# Surrogate-model predictions (not first-principles results)

glassy Si$_{0.9}$Al$_{0.06}$B$_{0.04}$O$_{x}$N$_{y}$ (N/(N+O) = 0.46)
functional: ML-r²SCAN+rVV10
remark: a learned potential made the glass
density: 2.68 g/cm³

tetragonal Pd$_{2}$Si in I4/mcm, #140
functional: ML-r²SCAN, quasi-harmonic to first order
mean linear thermal expansion at 300 K by r2SCAN: 12.5 10⁻⁶/K

Si2Se3S in Cm, F on S's site
functional: ML-HSE06 hybrid DFT
remark: further charges may be stable
transition level above valence band (+1/0): 1.06 eV

non-crystalline Co$_{67}$Ge$_{11}$Ta$_{22}$
functional: ML-r2SCAN meta-GGA
remark: a learned potential made the glass; the modulus is about 15% above a fully relaxed glass's
Young's modulus: 164 GPa